Machine-learning estimates, not calculations

Q: What does estimated r²SCAN+rVV10 give for the Na2O(111)/BeS(110) interface?
A: The ideal work of separation is 0.3 J/m2.

Task: estimate the estimated r²SCAN+rVV10 result for the Pd(111)/Mo2B(211) interface.
Answer: ideal work of separation 4.68 J/m2